A fitted model's guesses

ML-r2SCAN shifted to the HSE06 gap run on tetragonal BiPO4 [I41/a, no. 88] finished: absorption threshold for vertical transitions at α = 10 μm⁻¹ = 5.29 eV
ML-DFT-r2SCAN run on trigonal Sc2GaZr4 [P-3m1, no. 164] finished: σ_abs/V for a small spherical nanoparticle in water at λ = 700–1350 nm = 4.62 μm²/μm³
ML-DFT-r2SCAN run on trigonal RbAlGaPdF12 [P-3m1, no. 164] finished: Debye temperature T_D = 276 K
ML-DFT-r2SCAN run on rhombohedral Ni2SiTe4 [R-3m, no. 166] finished: zero-point vibrational energy = 27.7 meV per atom
ML-r2SCAN+rVV10 run on tetragonal BaSr2AlO [P4/mmm, no. 123] finished: R_min at the reflectivity dip = 32.0 %
ML-DFT-r2SCAN run on Zr6GaMn [Cm] finished: absorptive part of the interband relative permittivity at 1.5 eV = 32.3
ML-r2SCAN+rVV10 run on terbium nitride (100) (Fm-3m) with a magnesium aluminate (110) (Fd-3m) overlayer, lattice match 2 finished: interface dipole Δ = 0.67 eV
ML-r2SCAN+rVV10 run on cubic Mn3Os2Si3 [Fd-3m, no. 227] finished: E = 256 GPa
ML-DFT-r2SCAN run on tetragonal Ir3Sn [I4/mcm, no. 140] finished: crystal density = 18.4 g cm⁻³
ML-DFT-r2SCAN run on cubic AuRhZnGe [F-43m, no. 216] finished: ħω of the lowest plasmon = 15.6 eV
ML-r2SCAN+rVV10 and r2SCAN run on monoclinic TeS5 [C2, no. 5] finished: average ħω_LO = 21.6 meV
ML-DFT-r2SCAN run on hexagonal Ru6GaBi2 [P-62m, no. 189] finished: V/N = 17.2 Å^3/atom
ML-DFT-r2SCAN run on Ta2Ni3P [P63/mmc] finished: T_MF = 339 K
ML-DFT-r2SCAN run on Co3Ga [Fm-3m] finished: lowest energy among non-FM spin configurations, referenced to FM = 114 meV per magnetic atom
ML-r2SCAN+rVV10 run on trigonal Y2ThO4ClF [P-3m1, no. 164] finished: Debye temperature T_D = 339 K
ML-r2SCAN+rVV10 with HSE06 band edges run on tin telluride (111) (Fm-3m)/beryllium telluride (110) (F-43m) interface finished: conduction-band edge of the film above that of the substrate = -0.74 eV